Estimated by a model fitted to DFT

At the ML-predicted HSE06 level, the Be_Ge-Li_Ge pair in rutile GeO2 shows a binding energy for Be_Ge(-1) + Li_Ge(-1) → Be_Ge–Li_Ge(-2) of 0.9 eV.
According to ML-HSE06, a complex of Zn on the Si sublattice and the H_i defect at nearest-neighbour separation in zinc-blende SiC has a Fermi-level-dependent binding energy at the valence band's top of 1.23 eV.
According to estimated HSE06, Zr on Hf's site next to interstitial Na in m-HfO2 has a binding energy (positive if they attract) (Fermi level at the host's own trapped hole's level) of 0.04 eV.
At the surrogate HSE06 level, C on N's site next to Mn on Al's site in wurtzite AlN (P63mc) shows a binding energy (positive if they attract) (Fermi level at the valence band's top) of -0.28 eV.
According to surrogate HSE06, the Ag_Be-In_Be pair in wurtzite BeO has a binding energy (positive if they attract) (Ag_Be(-1) + In_Be(-1) → Ag_Be–In_Be(-2)) of 0.13 eV.
At the ML-predicted HSE06 level, the first-neighbour pair formed by interstitial Cl and a single Si atom replacing O in alpha-Al2O3 (R-3c) shows a charge-conserving binding energy for Si_O(0) + Cl_i(+1) → Si_O–Cl_i(+1) of 2.73 eV.
At the ML-HSE06 level, an extra Cr atom between lattice sites adjacent to substitutional F on the O site in bixbyite In2O3 (Ia-3) shows a pair binding energy (F_O(+1) + Cr_i(+2) → F_O–Cr_i(+3)) of -0.68 eV.
According to estimated HSE06, the Y_Ga-Co_i pair in wurtzite GaN (P63mc) has a E_B (neutral) of 0.23 eV.
According to ML-HSE06, the Se_O-V_O pair in monoclinic ZrO2 has a binding energy (attraction positive) for Se_O(+4) + v_O(+2) → Se_O–v_O(+6) of -0.64 eV.
According to surrogate HSE06, Ga on Ca's site next to interstitial H in alpha-CaF2 has a binding energy at E_F = the conduction band's bottom of 0.12 eV.
According to ML-predicted HSE06, Ta occupying one B site with Ti on the B sublattice as its nearest neighbour in hexagonal BN has a defect-pair binding energy for Ta_B(+1) + Ti_B(+1) → Ta_B–Ti_B(+2) of 0.28 eV.
At the ML-estimated HSE06 level, Fe on the Si sublattice with the S_O substitutional defect as its nearest neighbour in hafnon (HfSiO4) shows an energy released by the reaction Fe_Si(-1) + S_O(+2) → Fe_Si–S_O(+1) of 2.57 eV.
According to ML-HSE06, a Mn_i interstitial beside Ti in place of one Ga atom in beta-Ga2O3 has a pair binding energy (Ti_Ga(+1) + Mn_i(+2) → Ti_Ga–Mn_i(+3)) of -0.86 eV.
According to estimated HSE06, the Lu_Ga-Te_Sb pair in GaSb-I has a binding energy for E_F pinned at the valence band's top of 0.19 eV.
At the surrogate HSE06 level, a complex of Zn substituting for Si and an interstitial Cl atom at nearest-neighbour separation in diamond cubic Si (Fd-3m) shows a binding energy (positive if they attract) (Fermi level at the valence band's top) of 1.23 eV.
According to ML-estimated HSE06, a single Li interstitial immediately neighbouring one F atom in place of a host O atom in wurtzite ZnO has a binding energy of the neutral pair of -0.54 eV.